Estimates for ideal, clean interfaces

## Ti₃B₄ (001) [Immm]/Nb₆C₅ (111̄) [C2/m] junction
ML-r2SCAN+rVV10 results
interfacial work of separation: 3.76 J/m^2

## Im-3m Mo(111) on Pm-3m LaMg(110)
ML-r2SCAN+rVV10 results
interfacial work of separation: 2.92 J/m^2

## NbTe₂ (201̄) [C2/m]/Bi₄Se₃ (0001) [R3̄m] junction
ML-r2SCAN+rVV10 results
interfacial work of separation: 0.39 J/m^2

## P63/m Nb3S4(10-10) on Pm-3m ErMg(110)
ML-r2SCAN+rVV10 results
interfacial work of separation: 2.26 J/m^2

## CaAg (001) [Cmcm]/CdS (110) [F4̄3m] junction
ML-r2SCAN+rVV10 results
remark: this method failed a lab check: work of separation
interfacial work of separation: 1.56 J/m^2

## CaMoO₄ (001) [I4₁/a]/LaAlO₃ (112̄0) [R3̄c] junction
ML-r2SCAN+rVV10 results
interfacial work of separation: 1.01 J/m^2

## Pnma BaCO3(001) on 4H SiC(0001)B
ML-r2SCAN+rVV10 results
interfacial work of separation: 1.44 J/m^2

## Co (101̄0) [P6₃/mmc]/BiPO₄ (101̄0) [P3₁21] junction
ML-r2SCAN+rVV10 results
remark: this method failed a lab check: work of separation
interfacial work of separation: 1.06 J/m^2

## Ir₃Ge₇ (110) [Im3̄m]/NiAl (110) [Pm3̄m] junction
ML-r2SCAN+rVV10 results
interfacial work of separation: 2.75 J/m^2

## Pm-3m NiAl(110) on P63/mcm Hf5Al3N(10-10)
ML-r2SCAN+rVV10 results
interfacial work of separation: 3.26 J/m^2

## W (110) [Im3̄m]/YCu₅ (112̄1) [P6/mmm] junction
ML-r2SCAN+rVV10 results
interfacial work of separation: 3.84 J/m^2

## Pa-3 PdAs2(110) on R-3m Ca2PI(10-14)
ML-r2SCAN+rVV10 results
remark: this method failed a lab check: work of separation
interfacial work of separation: 0.84 J/m^2

## La (110) [Fm3̄m]/HfO₂ (110) [Pca2₁] junction
ML-r2SCAN+rVV10 results
remark: this method failed a lab check: work of separation
interfacial work of separation: 2.38 J/m^2

## La₂Zr₂O₇ (110) [Fd3̄m]/BaF₂ (110) [Fm3̄m] junction
ML-r2SCAN+rVV10 results
interfacial work of separation: 0.64 J/m^2

## I4/mmm TiAl3(101) on Fm-3m ZrC(100)
ML-r2SCAN+rVV10 results
interfacial work of separation: 2.4 J/m^2

## Th (111) [Fm3̄m]/ScB₁₂ (111) [Fm3̄m] junction
ML-r2SCAN+rVV10 results
interfacial work of separation: 4.59 J/m^2